Surrogate-model predictions

With ML-predicted r2SCAN+rVV10, we obtain for cubic CoCr<sub>2</sub>O<sub>4</sub> (100) covered by cubic NbO (100) (remark: this method failed a lab check: work of separation) a work of separation per unit area of 3.5 J/m2. Calculations on cubic GaSb (110) covered by A15 W (110) with ML-predicted r2SCAN+rVV10 (remark: this method failed a lab check: work of separation) yield a work of separation per unit area of 2.63 J/m2.